Wherever a method is named below, the value is a machine-learned estimate of what it would give, not a calculation or measurement. Some random noise has been added.

Within the ML-r2SCAN approximation, the segregation energy (final minus initial energy as the dopant leaves the semiconductor interior for the best interface site) for an interstitial Cl atom at the Si(110) face beneath a layer of Ti3Cu4 (remark: an idealized interface) takes the value about -4.4 eV.
Evaluating the work of adhesion (energy per area to part the interface into relaxed surfaces, leaving the impurity where the energy is lower) for Rh(001)/Sc2O3(110) (bixbyite structure) with 1.5 atoms/nm² of F between film and substrate (remark: this method failed a lab check: a work of adhesion's change between two substrates) with ML-r2SCAN+rVV10 gives 1.6 J/m2.
Within ML-HSE06, the pair binding energy (energy of the isolated neutral defects minus that of the neutral pair) for the Fe interstitial with a single C interstitial as its nearest neighbour in rutile SnO2 comes to 2.3 eV.
The ML-r2SCAN+rVV10 prediction for the work of separation of the Na(110)/OsB2(110) (ruthenium diboride structure) interface after the addition of 5.4e14 atoms/cm² of O (remark: this method has passed no lab check, and failed one on pairs that react) is 2.1 J/m².
With exchange and correlation described by ML-HSE06, the binding energy (energy released when two neutral defects form a neutral pair) for germanium with a single Pt interstitial sitting right next to an interstitial Fe atom is 1.2 eV.
We report the ML-r2SCAN solute segregation energy (energy with the dopant at its preferred interface site less that with it in the semiconductor) for Se at a site normally held by Si at the Y3Au2 (relaxed from COD 2018283)/Si(001) interface (remark: an idealized interface) as -3.3 eV.
The short answer is that the ML-r2SCAN best-site segregation energy for ScNiSi on Si(111) with the Ti interstitial at the interface (remark: an idealized interface) is -0.29 eV.
